Estimated by a model fitted to DFT

ML-estimated r²SCAN+rVV10 run on Ce (111)/B-terminated ZrB2 (0001) interface (remark: this method has passed no lab check, and failed one on pairs that react) finished: work of separation = 5.74 J/m²
ML-estimated r²SCAN+rVV10 run on Zn (0001) [P6_3/mmc] on an AuSn (10-11) [P6_3/mmc] substrate finished: work of separation = 1.43 J/m²
ML-estimated r²SCAN+rVV10 run on TiB2 (0001) [P6/mmm] on a W2B (211) [I4/mcm] substrate finished: work of separation = 6 J/m²
ML-estimated r²SCAN+rVV10 run on Fm-3m Au(111) on P6/mmm MgB2(10-10) finished: work of separation = 2.33 J/m²
ML-estimated r²SCAN+rVV10 run on P63/mmc Zr2InN(0001) on P63/m Nb3S4(11-20) finished: work of separation = 2.83 J/m²
ML-estimated r²SCAN+rVV10 run on PtGe (101) [Pnma] on a Mo2B (101) [I4/mcm] substrate finished: work of separation = 3.61 J/m²
ML-estimated r²SCAN+rVV10 run on MoC (10-10) [P-6m2] on a PdSb2 (100) [Pa-3] substrate finished: work of separation = 1.98 J/m²
ML-estimated r²SCAN+rVV10 run on Ni3Sn4 (20-1) [C2/m] on a BiAlO3 (11-20) [R3c] substrate (remark: this method failed a lab check: work of separation) finished: work of separation = 1.19 J/m²
ML-estimated r²SCAN+rVV10 run on P6/mmm LaCu2(10-10) on Pmmn Cu3Sn(021) finished: work of separation = 2.59 J/m²
ML-estimated r²SCAN+rVV10 run on ZrMo2 (100) [Fd-3m] on a MgWO4 (110) [P2/c] substrate (remark: this method failed a lab check: work of separation) finished: work of separation = 2.05 J/m²
ML-estimated r²SCAN+rVV10 run on P63/mmc Hf(10-10) on Cmcm ScGe2(010) finished: work of separation = 4.09 J/m²
ML-estimated r²SCAN+rVV10 run on Cmcm HfSi2(021) on Fm-3m Au(111) finished: work of separation = 2.37 J/m²
ML-estimated r²SCAN+rVV10 run on Mo3Si (111) [Pm-3n] on an Al (100) [Fm-3m] substrate finished: work of separation = 3.59 J/m²
ML-estimated r²SCAN+rVV10 run on IrO2 (100) [P4_2/mnm] on a TmNiSb (110) [F-43m] substrate (remark: this method failed a lab check: work of separation) finished: work of separation = 3.45 J/m²
ML-estimated r²SCAN+rVV10 run on P-6m2 MoP(10-10) on Fm-3m LaMg3(111) finished: work of separation = 2.95 J/m²
ML-estimated r²SCAN+rVV10 run on Ca (001)/rutile-structured GeO2 (101) interface (remark: this method failed a lab check: a work of adhesion's change between two substrates) finished: work of separation = 3.62 J/m²